Surrogate-model predictions

With ML-predicted HSE06, we obtain for the Fe-on-Al substitution immediately neighbouring N at an interstitial site in w-AlN (remark: shallow levels aren't counted) a distance of the +1/0 level below the conduction band of 3.88 eV.

With ML-predicted HSE06, we obtain for a Ge_Ga substitution beside Ga on the As site in zinc-blende GaAs (remark: shallow levels aren't counted) a transition level below conduction band (0/-1) of 0.96 eV.

Calculations on the 1NN complex of Sc occupying one Zr site with Fe at an interstitial site in m-ZrO2 with surrogate HSE06 (remark: shallow levels aren't counted) yield a E_C − ε(+1/0) of 2.66 eV.

With ML-HSE06, we obtain for the Be_Zr-Cr_i complex in Hf0.5Zr0.5O2 in hafnia's polar orthorhombic form, with Hf and Zr in alternate (001) planes (remark: shallow levels aren't counted) a ε(+2/+1) measured down from the conduction band edge of 3.86 eV.